Calculated results with some random noise added

Formula  Space group  Case  Method  Remark  Result
In2O3  -  Ge interstitial, q = +4, bixbyite  approximate HSE06  r2SCAN's barrier changed by -0.67 eV from the smaller supercell to the larger, so it may not be converged in the cell's size  migration barrier (in all three dimensions) 1.02 eV
InGaZnO4  P2/m  first-neighbour pair formed by a vacant O site and an empty Ga lattice site, an ordered alloy  approximate HSE06  v_Ga can rearrange into a lower defect  pair binding energy (v_Ga(-3) + v_O(+2) → v_Ga–v_O(-1)) 2.97 eV
germanium  -  complex of B in place of one Ge atom and N substituting for Ge  approximate HSE06  -  binding energy associated with B_Ge(-1) + N_Ge(-1) + 2 e⁻ → B_Ge–N_Ge(-4) -0.23 eV
alpha-quartz SiO2  P3221  substitutional S on the O site immediately neighbouring C on the Si sublattice  approximate HSE06  C_Si–S_O can rearrange into a lower defect  +1/0 transition level relative to the CBM (downward) 5.78 eV
m-HfO2  -  nearest-neighbor pair of a Sn_Hf substitution and indium in place of one hafnium atom  approximate HSE06  -  binding energy (positive if they attract) (In_Hf(-1) + Sn_Hf(0) → In_Hf–Sn_Hf(-1)) 0.04 eV
Hf0.5Zr0.5O2 in hafnia's polar orthorhombic form, with Hf and Zr in alternate (001) planes  -  C substituting for O paired with Ta in place of one Hf atom  approximate HSE06  -  +3/-1 level relative to the VBM 3.13 eV
bulk hexagonal BN  -  Pd(i) in the 0 charge state  approximate r2SCAN  -  kinetic barrier to long-range diffusion (within the (0 0 1) plane) 0.14 eV
wurtzite GaN  -  first-neighbour pair formed by Zn occupying one Ga site and the Mg-on-Ga substitution  approximate HSE06  -  binding energy for Mg_Ga(-1) + Zn_Ga(-1) → Mg_Ga–Zn_Ga(-2) -0.68 eV
wurtzite BeO  -  B on Be's site next to Li on Be's site  approximate HSE06  -  binding energy (positive if they attract) (B_Be(-1) + Li_Be(-1) → B_Be–Li_Be(-2)) -0.28 eV
W  Im-3m  Pt hopping via vacancies, bcc, on W's site, paired with a vacancy of W  approximate r2SCAN  -  migration enthalpy (in all three dimensions) 1.97 eV
4H-SiC  -  1NN complex of one Cl atom in place of a host C atom with the Be_Si substitutional defect  approximate HSE06  -  binding energy of the complex formed via Be_Si(-2) + Cl_C(+1) → Be_Si–Cl_C(-1) 3.21 eV
La2O3  P-3m1  migration of interstitial Ta, hexagonal, charge +2, unpaired electrons: 3  approximate r2SCAN  -  energy barrier for diffusion (excluding formation) (within the (0 0 1) plane) 2.14 eV
wurtzite AlN  P63mc  Hf substituting for Al and S on the N sublattice on neighbouring sites  approximate HSE06  -  binding energy evaluated at the valence band's top -1.18 eV
zinc-blende GaAs  F-43m  Se on the As sublattice immediately neighbouring C at a site normally held by As  approximate HSE06  -  neutral-state association energy 1.29 eV
SnO  P4/nmm  C migration by the vacancy mechanism, tetragonal, on O's site, paired with a vacancy of O, charge 0  approximate r2SCAN  -  migration barrier (within the (0 0 1) plane) 0.7 eV
quartz-type GeO2  -  Si-on-Ge substitution immediately neighbouring the O monovacancy  approximate HSE06  Si_Ge–v_O(+2) may not be converged  pair binding energy (Si_Ge(0) + v_O(+2) → Si_Ge–v_O(+2)) 0.35 eV